Formula	Symmetry	Functional	Bulk modulus B<sub>0</sub> [GPa]
Mo<sub>2</sub>EuBa<sub>2</sub>O<sub>9</sub>	Pna2<sub>1</sub>, #33	ML-r2SCAN+U	79
AuPd<sub>14</sub>Ni<sub>2</sub>In<sub>5</sub>	P4/mmm, #123	ML-r²SCAN	160
La4Mn3V4Pd	P4/nmm	ML-GGA-PBEsol	75
Sc<sub>2</sub>Ni<sub>4</sub>AgNaO<sub>8</sub>	R-3m, #166	ML-r²SCAN	161
InAgBr<sub>4</sub>	I-4, #82	ML-r²SCAN	8.1
Ag<sub>2</sub>SiS<sub>3</sub>	Cc, #9	ML-r²SCAN	56
Rh<sub>10</sub>Nb<sub>2</sub>Mg<sub>6</sub>Ba<sub>5</sub>	I-4, #82	ML-r²SCAN	64
Ru<sub>2</sub>In<sub>5</sub>ZnMnSr	R-3m, #166	ML-r²SCAN	79